Properties predicted by machine learning for materials that may not exist.

Task: estimate the ML-r2SCAN with HSE06's shift result for amorphous Nb61Fe39 oxide (remark: a learned potential made the glass; this method failed a lab check).
Answer: predicted Tauc bandgap Eg 4.0 eV

Task: estimate the ML-r2SCAN with HSE06's shift result for amorphous Zn37In33Ni16Sn14 oxide (remark: a learned potential made the glass; this method failed a lab check).
Answer: predicted Tauc bandgap Eg 2.1 eV

Task: estimate the ML-r2SCAN with HSE06's shift result for Ta20.3Ge5.8Y4.6O69.3 glass (remark: a learned potential made the glass; this method failed a lab check).
Answer: predicted Tauc bandgap Eg 4.9 eV

Q: What does ML-r2SCAN with HSE06's shift give for Y/Ca-doped HfO2 glass (11 cation % Y and 8 cation % Ca) (remark: a learned potential made the glass; this method failed a lab check)?
A: The predicted Tauc bandgap Eg is 5.5 eV.

Q: What does ML-r2SCAN with HSE06's shift give for indium-arsenic-sulfur glass (3 at.% In, 27 at.% As and 70 at.% S) (remark: a learned potential made the glass; this method failed a lab check)?
A: The predicted Tauc bandgap Eg is 2.1 eV.

Q: What does ML-r2SCAN with HSE06's shift give for aluminum-tellurium-selenium glass (23 at.% Al, 36 at.% Te and 41 at.% Se) (remark: a learned potential made the glass; this method failed a lab check)?
A: The predicted Tauc bandgap Eg is 0.9 eV.

Q: What does ML-r2SCAN with HSE06's shift give for glassy hafnium-germanium-arsenic (70 at.% Hf, 5 at.% Ge and 25 at.% As) (remark: a learned potential made the glass; this method failed a lab check)?
A: The predicted Tauc bandgap Eg is 2.8 eV.

Q: What does ML-r2SCAN with HSE06's shift give for tungsten-germanium-sulfur glass (46 at.% W, 23 at.% Ge and 31 at.% S) (remark: a learned potential made the glass; this method failed a lab check)?
A: The predicted Tauc bandgap Eg is 2.2 eV.